Approximate values: calculated results with some random noise added.

The approximate r2SCAN meta-GGA E_rel (Si site, Si0.5Ge0.5 interior, main interface site = 0) for beryllium substituted for germanium or silicon at the interface of Si0.5Ge0.5 grown on Si(001) (sheet concentration of 1.69×10¹⁴ atoms/cm²) (remark: the alloy is an ordered stand-in) is -0.1 eV.
The approximate HSE06 hybrid DFT number for the total energy with the impurity replacing Si in the interior of Si minus that with it at the main interface site of Mg in place of Ge or Si at the interface of Si0.75Ge0.25 on Si(110) (1.19×10¹⁴ per cm²) (remark: another sort of site lies lower; the alloy is an ordered stand-in) is 0.28 eV.
[approximate r2SCAN meta-GGA] The E(Si site, 2nd atomic layer of Si) − E(main interface site) for tellurium substituted for germanium or silicon at the interface of Si0.5Ge0.5 grown on Si(110) (sheet concentration of 1.19×10¹⁴ atoms/cm²) (remark: the alloy is an ordered stand-in) is about -0.02 eV.
For bismuth substituted for germanium or silicon at the interface of Si0.5Ge0.5 grown on Si(111) (sheet concentration of 1.95×10¹⁴ atoms/cm²) (remark: the alloy is an ordered stand-in), the approximate r2SCAN meta-GGA total energy with the impurity replacing Si in the first atomic layer of Si minus that with it at the main interface site is about -0.01 eV.
The short answer is that the approximate HSE06 hybrid DFT relative energy (Si site in the 3rd Si atomic layer vs. main interface site) for GaP on Si(001) with Sn incorporated on Si sites at the interface (sheet concentration of 1.69×10¹⁴ atoms/cm²) is about 0.07 eV.
Turning to carbon substituted for germanium or silicon at the interface of Si0.75Ge0.25 grown on Si(001) (sheet concentration of 1.69×10¹⁴ atoms/cm²) (remark: the alloy is an ordered stand-in), the approximate r2SCAN meta-GGA total energy with the impurity replacing Si in the interior of Si minus that with it at the main interface site amounts to about 0.0 eV.
For the B-on-Ga or B-on-In substitutional defect at the interface of In0.25Ga0.75As on (001) GaAs (sheet concentration of 1.56×10¹⁴ atoms/cm²), approximate r2SCAN meta-GGA gives the energy difference ΔE (Ga site in the 2nd In0.25Ga0.75As atomic plane minus main interfacial site) as about 0.02 eV.
Within approximate r2SCAN meta-GGA, the E_rel (As site, AlAs interior, main interface site = 0) for Te in place of As at the interface of AlAs on GaAs(001) (1.56×10¹⁴ per cm²) comes to 0.02 eV.
In approximate r2SCAN meta-GGA, the energy to move the dopant from the main interface site to the Si site in the third atomic layer of Si0.25Ge0.75 associated with Ge on (001)-oriented Si0.25Ge0.75 with B occupying Ge or Si lattice sites at the interface (sheet concentration of 1.59×10¹⁴ atoms/cm²) (remark: the alloy is an ordered stand-in) is 0.01 eV.
Density functional theory with approximate HSE06 hybrid DFT puts the E_rel (Al site, AlAs interior, main interface site = 0) for Mn in place of Al or Ga at the interface of AlAs on GaAs(001) (1.56×10¹⁴ per cm²) at about 0.11 eV.
With exchange and correlation described by approximate HSE06 hybrid DFT, the energy difference ΔE (In site in the 2nd In0.5Ga0.5P atomic plane minus main interfacial site) for Ge replacing Al, Ga or In at the interface of In0.5Al0.5P grown on (001) In0.5Ga0.5P (sheet concentration of 1.55×10¹⁴ atoms/cm²) is about -0.01 eV.
If you need the interstitial energy in the Si0.5Ge0.5 interior with respect to the main interface site for interfacial Cl_i in Si0.5Ge0.5/Si(001) (sheet concentration of 1.69×10¹⁴ atoms/cm²) (remark: the alloy is an ordered stand-in), approximate r2SCAN meta-GGA gives 0.03 eV.
Here the total energy with the impurity replacing Ge in the interior of Ge minus that with it at the main interface site for Bi in place of Ge at the interface of GaAs on Ge(110) (1.46×10¹⁴ per cm²) is given by approximate HSE06 hybrid DFT as about 0.0 eV.
If you need the energy of the Ga-site substitutional defect in the fourth atomic layer on the In0.5Ga0.5P side, relative to the primary interface site for Fe replacing Al, Ga or In at the interface of In0.5Al0.5P grown on (001) In0.5Ga0.5P (sheet concentration of 1.55×10¹⁴ atoms/cm²), approximate HSE06 hybrid DFT gives about -0.04 eV.
The table lists the approximate r2SCAN meta-GGA E(In site, 1st atomic layer of InP) − E(main interface site) for B in place of Ga or In at the interface of In0.5Ga0.5As on InP(001) (1.43×10¹⁴ per cm²) as about 0.01 eV.
[approximate r2SCAN meta-GGA] The energy difference ΔE (Ga site in the 2nd GaAs atomic plane minus main interfacial site) for Sc in place of Ga or In at the interface of In0.5Ga0.5P on GaAs(001) (1.56×10¹⁴ per cm²) is about 0.25 eV.
With exchange and correlation described by approximate HSE06 hybrid DFT, the E_rel (Ga site, GaN interior, main interface site = 0) for the Zn-on-Ga or Zn-on-In substitutional defect at the interface of In0.25Ga0.75N on (0001) GaN (sheet concentration of 2.85×10¹⁴ atoms/cm²) is about 0.15 eV.
